Machine-learning estimates for possibly hypothetical materials (not calculations)

ML-r2SCAN predicts that a neutral O vacancy in LaY15O24 in C2 (O-rich) has an E_f of 6.85 eV.
ML-r2SCAN predicts that a neutral Ga vacancy in Ti6IrGa in Pm-3 (Ga-rich) has an E_f of 3.79 eV.
ML-r2SCAN gives a neutral P vacancy in Mn6AlP4 in P-6m2 (P-rich) an E_f of 2.19 eV.
ML-r2SCAN gives a neutral vacant molybdenum site in Ga2GeMo18Rh3 in C2/m (μ_Mo at the Mo-rich limit) an E_f of 1.80 eV.
ML-r2SCAN predicts that a neutral Cu vacancy in YCu2Ga in Fm-3m (Cu-rich) has an E_f of -0.13 eV.
ML-r2SCAN gives a neutral Au vacancy in HfZrAsAu in Pmmm (Au-rich) an E_f of 1.76 eV.
ML-r2SCAN predicts that a neutral vacant iridium site in Ir5Sc3B2 in P4/mbm (μ_Ir at the Ir-rich limit) has an E_f of 2.35 eV.
ML-r2SCAN predicts that a neutral vacant oxygen site in strontium titanium oxide in Pnma (μ_O at the O-rich limit) has an E_f of 5.34 eV.
ML-r2SCAN gives a neutral vacant indium site in InKH4 in Pnma (μ_In at the In-rich limit) an E_f of 1.41 eV.
ML-r2SCAN predicts that a neutral Sn vacancy in BaMg2Sn4 in Immm (Sn-rich) has an E_f of 0.38 eV.
ML-r2SCAN gives a neutral vacant indium site in antiperovskite InEr3N (μ_In at the In-rich limit) an E_f of 4.32 eV.
ML-r2SCAN gives a neutral vacant gold site in Au2Sc in I4/mmm (μ_Au at the Au-rich limit) an E_f of 1.58 eV.
ML-r2SCAN gives a neutral vacant lanthanum site in La2AsO2 in P-3m1 (μ_La at the La-rich limit) an E_f of 7.69 eV.
ML-r2SCAN+rVV10 gives a neutral vacant silver site in TiAgCsTe3 in Cmcm (μ_Ag at the Ag-rich limit) an E_f of 0.35 eV.
ML-r2SCAN predicts that a neutral vacant oxygen site in aluminum orthotantalate in P2/c (μ_O at the O-rich limit) has an E_f of 6.69 eV.
ML-r2SCAN predicts that a neutral vacant yttrium site in Y3TlO6 in Ia-3 (μ_Y at the Y-rich limit) has an E_f of 13.15 eV.